Compound & Symmetry & Theory & Effective mass of a hole (m*h) [m_0] \\
\hline
TiFe4O7F3 & #2 & ML-r²SCAN+U & 2.48 \\
Sr4CoTaO8 & Cmmm & ML-r²SCAN+U & 3.3 \\